Surrogate-model predictions for known or invented materials (not calculations).

With ML-r²SCAN, we obtain for Nd2Ni4Ga3Ge [P-4m2] a ρ_0λ product of 12.7 ×10⁻¹⁶ Ω m². Calculations on Zr3Sc3Cu5Ir [C2/m] with ML-r²SCAN yield a spin-orbit-corrected cohesive energy E_coh of 4.90 eV per atom. Calculations on CaFe3V4Po12 [C2/m] with ML-r2SCAN+U yield a plasma frequency along the direction where it is highest of 1.38 eV. Calculations on K2NaAc3Te6 [Cmc2_1] with ML-HSE06 yield a birefringence magnitude of 0.143. With ML-r²SCAN, we obtain for Mg21Nb10Ga3Co4Pd2 [Cmmm] a volume of 17.6 Å^3/atom. With ML-r2SCAN+rVV10, we obtain for Rb2AlSiSb8 [Pnma] a K of 21 GPa. Calculations on TbBi2O4Cl [P4/mmm] with ML-r²SCAN yield a vibrational free energy at 50 K of 47.5 meV atom⁻¹. Calculations on Y2Zr2SiMoIr2 [P2/m] with ML-r²SCAN yield a volume-normalized absorption cross section of a small nanosphere in water (400–700 nm) of 12.1 μm²/μm³. Calculations on SrMgAgAl [F-43m] with ML-r²SCAN yield an absorptive part of the interband relative permittivity at 1.25 eV of 27.5. Calculations on Rb3FeCo2Se6 [I-4m2] with ML-r2SCAN+rVV10 yield an electrical resistivity times electron mean free path (ρ·λ) for transport along the best axis of 75 ×10⁻¹⁶ Ω m². With ML-r²SCAN, we obtain for V3FeB12 [Pmn21] a C12 of 129 GPa. With ML-r2SCAN+rVV10, we obtain for La6ZnSe5 [C2/m] an opaque-surface solar absorptance α_sol of 52.5 %. Calculations on Na3CaNb4S12 [P-42m] with ML-r2SCAN+rVV10 yield a magnetic moment of 0.001 μB per atom. With ML-r2SCAN+rVV10, we obtain for Al8As7Sb [F-43m] (evaluated at temperature T = 300 K) a C_v-weighted anharmonic phonon linewidth as % of frequency of 0.25. Calculations on CaAl4ON4 [R3m] (evaluated at temperature T = 300 K) with ML-r²SCAN yield a percentage contribution of tunneling to thermal conductivity of 0.5. Calculations on Er(SO3)F [P2_1/c] with ML-r²SCAN yield a binding energy of the electron polaron of 277 meV.